Formula	Functional	Remark	Conduction band offset of the second layer with respect to the first layer [eV]
β-In0.25Ga1.75O3/β-Al0.25In0.25Ga1.5O3 interface, pseudomorphic on β-Al0.5In0.5GaO3(010)	an ML model of a dielectric-dependent hybrid with spin–orbit coupling	this method failed a lab check	0.20
Ba0.5Ca0.5TiO3/NaTaO3 interface, pseudomorphic on Ba0.5Pb0.5TiO3(001)	an ML model of a dielectric-dependent hybrid with spin–orbit coupling	this method failed a lab check	0.39
SrSn0.25Ti0.75O3/SrSnO3 interface, pseudomorphic on SrTiO3(001)	an ML model of a dielectric-dependent hybrid with spin–orbit coupling	this method failed a lab check	0.19
β-Al0.25In0.5Ga1.25O3/β-Al0.75In0.5Ga0.75O3 interface, pseudomorphic on β-Ga2O3(001)	an ML model of a dielectric-dependent hybrid with spin–orbit coupling	this method failed a lab check	0.24